Estimates from a network trained on simulations (not simulated directly)

Calculations on the (111) surface of Zr4Ti6Ga5Ge15 (space group Fm-3m) with ML-DFT (PBEsol) yield a surface energy of 1.26 J/m2.
Calculations on amorphous ZnSiSnOx (Zn:Si:Sn = 48:38:14) with ML-r2SCAN+rVV10 (remark: a learned potential made the glass) yield a density of 4.34 g/cm³.
Calculations on Ca1 S7 V5 (space group P3, #143) with ML-r2SCAN+U yield a bulk modulus of 74 GPa.
With ML-r2SCAN+rVV10, we obtain for amorphous Sb15S62Se23 (remark: a learned potential made the glass) a formation energy of 0.03 eV/atom.
With ML-HSE06+SOC, we obtain for the In0.375Ga0.625As0.8125Sb0.1875–In0.4375Al0.1875Ga0.375As0.5Sb0.5 heterointerface, coherently strained to (001)-oriented InP (remark: this method failed a lab check) an electron barrier from the first layer into the second of 0.42 eV.
With ML-DFT (r2SCAN), we obtain for Ba14Al8Pb2Br7O24F (space group R3m) a bulk modulus of 61 GPa.
With an ML model of a dielectric-dependent hybrid+SOC, we obtain for BaSn0.25Ti0.75O3/AgTa0.25Sb0.75O3 on PrLuO3(001) (remark: this method failed a lab check) an electron barrier from the first layer into the second of -1.00 eV.
Calculations on La1 Ru1 Si1 (space group C2/m, #12) with ML-DFT (r2SCAN) yield a formation energy of -0.78 eV/atom.